Estimated by a model fitted to DFT

| Formula | Functional | Remark | Result |
|---|---|---|---|
| film of HfN(100) [Fm-3m] on AuZn(100) [Pm-3m] | surrogate r2SCAN+rVV10 | - | separation work 2.43 J m-2 |
| film of MoSi2(001) [I4/mmm] on Cr(110) [Im-3m] | surrogate r2SCAN+rVV10 | - | separation work 3.8 J m-2 |
| Pd(111) on YF3(010) (β-YF3 structure) | surrogate r2SCAN+rVV10 | this method failed a lab check: a work of adhesion's change between two substrates | ideal work of separation (W_sep) 0.52 J m-2 |
| film of LaNi2(111) [Fd-3m] on BaMg2P2(0001) [P-3m1] | surrogate r2SCAN+rVV10 | this method failed a lab check: work of separation | separation work 1.27 J m-2 |